ML-HSE06 gives substitutional Cl on the O site in magnesium beryllium oxide (Mg2BeO3) (Imm2) (remark: further charges may be stable) a (+/0) CTL above the VBM of 5.54 eV. ML-r2SCAN predicts that beryllium tin oxide (BeSn2O5) (Cmcm) (remark: without LO-TO splitting) has a highest Γ-point phonon frequency of 895 cm⁻¹. ML-r²SCAN+rVV10 with HSE06 band edges gives N on S's site in MoSeS (P-3m1) (remark: further charges may be stable) a (0/−) CTL above the VBM of 0.22 eV. ML-r²SCAN with hybrid band edges gives a Ta0.5Ge0.5O1.64N0.41/GaN stack (remark: a learned potential made the glass; this method failed a lab check) an electron barrier height of 1.13 eV.